Surrogate-model predictions

surrogate r²SCAN+rVV10 gives Rb<sub>2</sub>Te (110) (Fm-3m) covered by Cu<sub>2</sub>GeTe<sub>3</sub> (010) (Imm2) (remark: this method failed a lab check: work of separation) an interface separation energy of 0.5 J/m².
surrogate r²SCAN+rVV10 predicts that BaCu<sub>2</sub>Se<sub>2</sub> (100) (Pnma) covered by LaSe (100) (Fm-3m) (remark: this method failed a lab check: work of separation) has an interface separation energy of 1.4 J/m².
surrogate r²SCAN+rVV10 gives the Rh (111)–Ti-terminated CaTiO<sub>3</sub> (010) interface (remark: this method failed a lab check: a work of adhesion's change between two substrates) a work of interfacial separation per unit area of 1.6 J/m².
surrogate r²SCAN+rVV10 gives ScSi (001) (Cmcm) covered by TbMg (100) (Pm-3m) an interface separation energy of 2.3 J/m².